Machine-learning estimates, not calculations

| formula | functional | remark | ideal work of separation [J m⁻²] |
|---|---|---|---|
| BaO-ended cubic perovskite-type BaSnO3(001) with a Ca(001) overlayer | estimated r2SCAN+rVV10 | this method failed a lab check: a work of adhesion's change between two substrates | 0.97 |
| tetragonal Ta3B2(100) with a cubic MgPd(100) overlayer | estimated r2SCAN+rVV10 | - | 4.56 |
| rhombohedral perovskite-type LaAlO3(11−20) with a Cu(111) overlayer | estimated r2SCAN+rVV10 | this method failed a lab check: a work of adhesion's change between two substrates | 1.04 |
| hexagonal WN(10-10) with a full-Heusler Co2FeAl(111) overlayer | estimated r2SCAN+rVV10 | - | 3.21 |
| cubic Ca3SnO(110) with a cubic RbCl(100) overlayer | estimated r2SCAN+rVV10 | - | 0.45 |
| P213 CoSi(111) on Pm-3m RbHgF3(100) | estimated r2SCAN+rVV10 | this method failed a lab check: work of separation | 2.58 |
| monoclinic PbTi3O7(100) with an orthorhombic MoO3(100) overlayer | estimated r2SCAN+rVV10 | - | 0.28 |
| orthorhombic Cu2CdGeS4(010) with a rutile-type IrO2(110) overlayer | estimated r2SCAN+rVV10 | this method failed a lab check: work of separation | 1.48 |
| P63/mmc Nb4AlC3(0001) on I4/mmm In(110) | estimated r2SCAN+rVV10 | - | 2.91 |
| R3m NiS(11-20) on R-3m LiPb(10-11) | estimated r2SCAN+rVV10 | - | 1.73 |
| hexagonal Cr2AlC(0001) with a Cu3Au-type HfIr3(111) overlayer | estimated r2SCAN+rVV10 | - | 6.28 |
| monoclinic Bi2In4S9(100) with a hexagonal PtSn(10-10) overlayer | estimated r2SCAN+rVV10 | this method failed a lab check: work of separation | 0.47 |
| 3C-Ag(110) with an orthorhombic IrSi(010) overlayer | estimated r2SCAN+rVV10 | - | 2.37 |
| cubic CsPbBr3(110) with a fcc Cu(100) overlayer | estimated r2SCAN+rVV10 | this method failed a lab check: work of separation | 0.65 |
| orthorhombic Y3GaO6(110) with a TiO2(101) [P42/mnm] overlayer | estimated r2SCAN+rVV10 | - | 1.14 |
| Pmmn Ag3Sn(100) on Pm-3m PdCu3(111) | estimated r2SCAN+rVV10 | - | 2.45 |
| Pnma Pd3B(001) on Cmcm ZrGe2(021) | estimated r2SCAN+rVV10 | - | 2.49 |
| rhombohedral Ga2O3(10-11) with a cubic TiW(111) [bcc (111)] overlayer | estimated r2SCAN+rVV10 | this method failed a lab check: work of separation | 4 |
| orthorhombic IrSi(011) with a tetragonal FePt(001) overlayer | estimated r2SCAN+rVV10 | - | 3.7 |
| face-centered cubic Pt(110) with an orthorhombic VB(010) overlayer | estimated r2SCAN+rVV10 | - | 5.51 |
| hexagonal AlB2(0001) with a B1 NdSb(100) overlayer | estimated r2SCAN+rVV10 | - | 1.6 |
| Ga2O3(010) (β-gallia type) with a Hf(0001) overlayer | estimated r2SCAN+rVV10 | this method failed a lab check: a work of adhesion's change between two substrates | 4.26 |
| P6/mmm HfB2(11-20) on I-42d SiO2(110) | estimated r2SCAN+rVV10 | this method failed a lab check: work of separation | 2.51 |
| cubic SrZrO3(100) with a tetragonal CdSnP2(100) overlayer | estimated r2SCAN+rVV10 | - | 0.6 |
| tetragonal CuInS2(101) with an orthorhombic IrSi(101) overlayer | estimated r2SCAN+rVV10 | this method failed a lab check: work of separation | 1.12 |
| cubic NaBr(100) with a cubic PbS(111) overlayer | estimated r2SCAN+rVV10 | - | 0.22 |
| Cu3Au-type NbIr3(100) with a L12 Ni3Si(100) overlayer | estimated r2SCAN+rVV10 | - | 5.52 |
| tetragonal Ba2ZnN2(101) with a hexagonal Sc2O2S(0001) overlayer | estimated r2SCAN+rVV10 | - | 0.47 |
| hexagonal LaGa2(10-11) with an orthorhombic RuB2(100) overlayer | estimated r2SCAN+rVV10 | - | 2.47 |
| TiO2(112) [I41/amd] with an orthorhombic ScGe(010) overlayer | estimated r2SCAN+rVV10 | this method failed a lab check: work of separation | 1.82 |
| monoclinic Pd7Se2(10-1) with a hexagonal Ru(10-10) overlayer | estimated r2SCAN+rVV10 | - | 3.78 |
| rhombohedral Pt2Te3(0001) with a hexagonal YSi2(11-20) overlayer | estimated r2SCAN+rVV10 | - | 0.74 |